# Surrogate-model predictions

According to ML-r2SCAN+rVV10 with HSE06 band edges, Cmcm ScGe2(021) on F-43m ZnS(100) (remark: this method failed a lab check) has an n-type barrier height of 1.77 eV.

At the ML-r2SCANh level, CuMgTlAs2S5 (P-1, No. 2) shows a high-frequency dielectric constant ε∞ of 6.56.